Formula, Space group, Method, Conduction-band effective mass [m_0]
Cr4SiS8, F-43m, ML-r²SCAN, 0.48
orthorhombic Pa2C4S3Br10, P2_12_12_1, ML-r2SCAN+rVV10, 45
rhombohedral CdBiO3, R-3, ML-r²SCAN, 0.44
monoclinic Si3SnO8, Pc, ML-r²SCAN, 0.64
BaPtSe2, Cmcm, ML-r2SCAN+rVV10, 0.44
monoclinic Li5InSe4, P2_1/m, ML-r²SCAN, 0.38
monoclinic Cs3LiCe2Se6, C2/m, ML-r2SCAN+rVV10, 43
monoclinic Os4Te3Se5, C2, ML-r2SCAN+rVV10, 0.40
monoclinic K2NaTlO3, P2_1/c, ML-r²SCAN, 0.46
LiUAu14S12, R3, ML-r²SCAN, 1.60
orthorhombic AlHO, Cmmm, ML-r²SCAN, 0.53
cubic Ca4Ni2TeSeO12, Fm-3m, ML-r2SCAN+U, 0.42